Estimates, from a fitted model

# ML-estimated enthalpy of formation from the elements [eV/atom]; ML-estimated Debye temperature [K]
EuAlTe3: -1.13 160
AgNi: 0.15 291
GeCo2H2O5: -1.45 439
EuO2: -2.91 386
Gd7Ni2Zn: -0.29 182
W2Sb3: 0.03 270
PdMg2: -0.51 303
W5Ge3: 0.03 370
SnPbO4: -1.41 401
Zr3O8: -3.16 532
LaZr0.0991Ti0.8919Sb2: -1.00 246
Na3MoN3: -0.47 389
Cl2O3: 0.01 191
LiBrO3: -0.74 322
CrY2Cu3O9: -2.15 412
CaSO3: -2.40 411
Y2Fe5: -0.10 342
Pr2Pt2O7: -2.17 412
Y2Rh: -0.63 185
YFeCuO4: -2.30 468
GePt2: -0.39 236
Sr5CrO8: -2.87 382
Fe2YGa: -0.34 351
Sn4Sb3: -0.08 204
Y6Ta2SnO15: -3.53 455
Be0.98Bi0.02O: -3.05 1060
CBr3: 0.00 126
Co2Se0.03S2.97O19.75H15.5: -1.23 396
ZrAl2.44Zn0.56: -0.55 514
S5Pb3: -0.35 181
Be2SnO4: -2.58 670
Li2ZnO2 (P21): -1.99 576